# Output of a DFT surrogate for materials that may not exist (not calculations)

## H₃LaO₃ (space group P1̄)
ML-r²SCAN+rVV10 results
mean electron effective mass: 1.21 electron masses

## CoSi₂(111) contact to 1L-GaTe
ML-r²SCAN+rVV10 with HSE06 band edges results
remark: this method failed a lab check
electron barrier: 1.27 eV

## CdBr2 (space group P-3m1)
ML-r²SCAN+rVV10 results
mean lattice thermal conductivity with one isotope of each element at 300 K by the Boltzmann equation in r2SCAN: 1.85 W/(m K)

## YbTa2AlH6 (space group P63/mmc)
ML-r²SCAN results
formation energy: -0.37 eV per atom